Predictions of a model fitted to DFT for materials that may not exist:

We ran ML-DFT-r2SCAN on the (216) surface of Sm2HfO5 (Pnma, orthorhombic) and found that its E_surf is 1.03 J/m².
We ran ML-HSE06 with spin–orbit coupling on a GaAs0.5Sb0.5/In0.3125Al0.6875As0.375Sb0.625 heterostructure on a (001) GaSb substrate (remark: this method failed a lab check) and found that its Ev(GaAs0.5Sb0.5) - Ev(In0.3125Al0.6875As0.375Sb0.625) is 0.35 eV.